A fitted model's guesses for real and hypothetical materials (not calculations).

With ML-r2SCAN+rVV10, we obtain for Nb<sub>42</sub>Ge<sub>28</sub>As<sub>24</sub>Al<sub>6</sub> glass (remark: a learned potential made the glass) a modulus of elasticity in tension of 111 GPa.
With ML-r²SCAN, we obtain for glassy Ca<sub>40</sub>La<sub>38</sub>Ti<sub>22</sub> (remark: a learned potential made the glass; the modulus is about 15% above a fully relaxed glass's) a modulus of elasticity in tension of 23.8 GPa.
Calculations on SnO<sub>2</sub>-Al<sub>2</sub>O<sub>3</sub> glass (molar ratio 82.4:17.6) with ML-r2SCAN+rVV10 (remark: a learned potential made the glass) yield a modulus of elasticity in tension of 142 GPa.
Calculations on amorphous B70Si15Al9La6 oxide with ML-r2SCAN+rVV10 (remark: a learned potential made the glass) yield a modulus of elasticity in tension of 40.3 GPa.
Calculations on Si<sub>0.55</sub>Al<sub>0.45</sub>O<sub>0.64</sub>N<sub>0.75</sub> glass with ML-r2SCAN+rVV10 (remark: a learned potential made the glass) yield a modulus of elasticity in tension of 187 GPa.
With ML-r2SCAN+rVV10, we obtain for W<sub>53</sub>Se<sub>38</sub>As<sub>9</sub> glass (remark: a learned potential made the glass) a modulus of elasticity in tension of 79 GPa.
Calculations on Te<sub>82</sub>S<sub>14</sub>Ga<sub>4</sub> glass with ML-r2SCAN+rVV10 (remark: a learned potential made the glass) yield a modulus of elasticity in tension of 19.4 GPa.
With ML-r2SCAN+rVV10, we obtain for In<sub>2</sub>O<sub>3</sub>-TiO<sub>2</sub>-SiO<sub>2</sub> glass (molar ratio 28.2:53.8:17.9) (remark: a learned potential made the glass) a modulus of elasticity in tension of 106 GPa.
Calculations on Ni<sub>62</sub>N<sub>18</sub>B<sub>12</sub>Si<sub>8</sub> glass with ML-r²SCAN (remark: a learned potential made the glass; the modulus is about 15% above a fully relaxed glass's) yield a modulus of elasticity in tension of 135 GPa.
With ML-r2SCAN+rVV10, we obtain for Se<sub>55</sub>Ga<sub>24</sub>Ge<sub>21</sub> glass (remark: a learned potential made the glass) a modulus of elasticity in tension of 34.1 GPa.
With ML-r2SCAN+rVV10, we obtain for SiO<sub>2</sub>-Na<sub>2</sub>O-Ta<sub>2</sub>O<sub>5</sub>-TiO<sub>2</sub> glass (molar ratio 72.1:8.1:8.1:11.6) (remark: a learned potential made the glass) a modulus of elasticity in tension of 63 GPa.
With ML-r2SCAN+rVV10, we obtain for amorphous Nb41Si36Ti19Ta4 oxide (remark: a learned potential made the glass) a modulus of elasticity in tension of 68 GPa.
Calculations on Si<sub>76</sub>Co<sub>24</sub> glass with ML-r²SCAN (remark: a learned potential made the glass; the modulus is about 15% above a fully relaxed glass's) yield a modulus of elasticity in tension of 129 GPa.
With ML-r2SCAN+rVV10, we obtain for HfO<sub>2</sub>-SiO<sub>2</sub>-Al<sub>2</sub>O<sub>3</sub> glass (molar ratio 53.8:36.3:9.9) (remark: a learned potential made the glass) a modulus of elasticity in tension of 112 GPa.
Calculations on Al<sub>89</sub>Fe<sub>6</sub>N<sub>5</sub> glass with ML-r²SCAN (remark: a learned potential made the glass; the modulus is about 15% above a fully relaxed glass's) yield a modulus of elasticity in tension of 97 GPa.
Calculations on amorphous Ba51Zr49 oxide with ML-r2SCAN+rVV10 (remark: a learned potential made the glass) yield a modulus of elasticity in tension of 63 GPa.
With ML-r2SCAN+rVV10, we obtain for amorphous Si82Co11B7 oxide (remark: a learned potential made the glass) a modulus of elasticity in tension of 62 GPa.
Calculations on B<sub>42</sub>Si<sub>58</sub> glass (1.956 g/cc) with ML-r2SCAN+rVV10 (remark: a learned potential made the glass) yield a modulus of elasticity in tension of 104 GPa.
Calculations on amorphous In55Te39Zn6 oxide with ML-r2SCAN+rVV10 (remark: a learned potential made the glass) yield a modulus of elasticity in tension of 71 GPa.
Calculations on SiO<sub>2</sub>-MgO-GeO<sub>2</sub> glass (molar ratio 49:28:23) with ML-r2SCAN+rVV10 (remark: a learned potential made the glass) yield a modulus of elasticity in tension of 76 GPa.
With ML-r²SCAN, we obtain for glassy Co<sub>82</sub>B<sub>14</sub>W<sub>4</sub> (remark: a learned potential made the glass; the modulus is about 15% above a fully relaxed glass's) a modulus of elasticity in tension of 173 GPa.
Calculations on O<sub>66</sub>Si<sub>34</sub> glass (2.515 g/cc) with ML-r2SCAN+rVV10 (remark: a learned potential made the glass) yield a modulus of elasticity in tension of 104 GPa.
Calculations on MgO-TiO<sub>2</sub>-ZrO<sub>2</sub> glass (molar ratio 42:31:27) with ML-r2SCAN+rVV10 (remark: a learned potential made the glass) yield a modulus of elasticity in tension of 128 GPa.
With ML-r2SCAN+rVV10, we obtain for Se<sub>72</sub>Si<sub>21</sub>Ta<sub>7</sub> glass (remark: a learned potential made the glass) a modulus of elasticity in tension of 14.2 GPa.